Approximate values: calculated results with some random noise added.

The predicted migration barrier within the (0 0 1) plane for Ca migration by the interstitial mechanism in WS2 (P63/mmc, bulk 2H, charge +2) (remark: r2SCAN's barrier changed by -0.29 eV from the smaller supercell to the larger, so it may not be converged in the cell's size), using approximate DFT (r2SCAN), is about 1.74 eV.
Based on approximate hybrid DFT (HSE06), the E_seg (relative to bulk Al0.25Ga0.75As) for C in place of As at the interface of Al0.25Ga0.75As on GaAs(001) (1.56×10¹⁴ per cm²) is estimated at about 0.0 eV.
Property: metastable (-3/-4) transition level below the conduction band; system: a Sr–Mg defect pair (SrHf–MgHf) in HfO2 (Pca2_1); approximate hybrid DFT (HSE06) value: 3.7 eV.
Based on approximate hybrid DFT (HSE06), the complex binding energy (positive = bound) for Fermi energy at mid-gap for O on C's site next to a vacancy of Si in 4H-SiC (P63mc) (remark: v_Si can rearrange into a lower defect) is estimated at 3.84 eV.
Entry for a Ta–Al defect pair (TaHf–AlHf) in HfZrO4 (Pc, an ordered alloy) (remark: some electrons of Al_Hf–Ta_Hf(-4) may be the host's own; Al_Hf–Ta_Hf(-4) may not be converged; some electrons of Al_Hf–Ta_Hf(-5) may be the host's own; Al_Hf–Ta_Hf(-5) may not be converged): approximate DFT (r2SCAN) (-4/-5) transition level above the valence band = 4.5 eV.
In the case of a Mg–B defect pair (MgAl–BAl) in wurtzite AlN, the (0/-1) acceptor level above the valence band from approximate hybrid DFT (HSE06) is about 1.9 eV.
The predicted E_seg (from bulk Si) for an interstitial Br atom at the Si0.75Ge0.25-on-Si(110) interface (1.19×10¹⁴ per cm²) (remark: another sort of site lies lower; the alloy is an ordered stand-in), using approximate DFT (r2SCAN), is about 0.0 eV.
Using approximate DFT (r2SCAN), we find that the energy of vacancy formation for vacancy-mediated Ge diffusion on the Pt sublattice in Pt (Fm-3m, fcc) is about 0.57 eV.
For the ΔSBH for electrons for sulfur incorporated in the film on the Si site surrounded by 5 Ti and 1 Si atoms (site 2) in wide sample 8 of silicon contacted with amorphous Ti0.50Si0.50, the approximate r²SCAN (VASP, relaxed) value is about -0.09 eV.
Modelling a F-43m GaP(110)/Pnma LaCrO3(001) stack with approximate r²SCAN+rVV10 with HSE06 band edges, one finds that the VBO (GaP − LaCrO3) is about 1.72 eV.
The table lists the approximate PBE0 complex binding energy (positive = bound) for (N_O–S_O)^••• formed from N_O^• + S_O^•• for N on O's site next to S on O's site in monoclinic HfO2 (P21/c) (remark: the host may rearrange around N_O–S_O(+3); a level of N_O–S_O may be missing) as 2.5 eV.
